Surrogate-model predictions for possibly hypothetical materials

At the ML-hybrid DFT (HSE06) level, Sr₄BiSbO (Cmcm) shows an estimated energy gap of 1.42 eV. At the ML-hybrid DFT (HSE06) level, BaYCu2SnB (P21/m) shows an estimated energy gap of 0.00 eV. According to ML-evGW0, MgB₂C₂ (Cmce) has an estimated energy gap of 2.08 eV. According to ML-DD-r2SCANH, RbRhO₂ (Fd3̄m) has an estimated energy gap of 3.18 eV. At the ML-hybrid DFT (HSE06) level, Gd₂IrTe (Pnma) shows an estimated energy gap of 0.00 eV. According to an ML model of an optimally tuned hybrid with spin-orbit coupling, AlSnTaO₆ (P2) has an estimated energy gap of 5.54 eV. At the ML-hybrid DFT (HSE06) level, Ba₂Be(VO)₂(AsO₄)₄ (Pc) shows an estimated energy gap of 3.98 eV. At the ML-hybrid DFT (HSE06) level, disodium disilicate (Na₂Si₂O₅) (Pbam) shows an estimated energy gap of 6.04 eV. According to ML-hybrid DFT (HSE06), Cr₃MnNb₁₂O₃₆ (P1) has an estimated energy gap of 1.70 eV. According to ML-DD-r2SCANH with spin-orbit coupling, Sr₃SbBO₃ (P6₃/mmc) has an estimated energy gap of 3.56 eV. According to ML-hybrid DFT (HSE06), C20H14Cl4O4 (P-1) has an estimated energy gap of 3.36 eV. According to ML-hybrid DFT (HSE06), Cs₁₀Ge₂As₈Se₃ (P1̄) has an estimated energy gap of 1.90 eV.